# A fitted model's guesses (not calculations)

Compound  Space group  Theory  Static dielectric constant κ
K2Mg2Be2Si3O11  No. 74  ML-DFT (r2SCAN)  7
Sr2Si5B4O18  P3  ML-DFT (r2SCAN)  7
Ba3Cr2O6  No. 167  ML-r²SCAN+U and PBEsol+U  16
MnFeSe2O9  C2/m  ML-r²SCAN+U+rVV10 and HSE06  9
Sr8GeSi2O14  No. 5  ML-DFT (r2SCAN)  16
NaCa3Lu17F58  No. 10  ML-DFT (r2SCAN)  9
LiZnF3  No. 161  ML-DFT (r2SCAN)  8
Ba2Co2VF12  No. 2  ML-r²SCAN+U and HSE06  10
ordered Hg0.4Mg0.6S  No. 44  ML-r²SCANh  10
Ba4Co2Ni3Pt2O13  P2  ML-r²SCAN+U and HSE06  14
NiN2O2F4  No. 58  ML-r²SCAN+U and HSE06  4.4
CdSiO3  P21  ML-DFT (r2SCAN)  8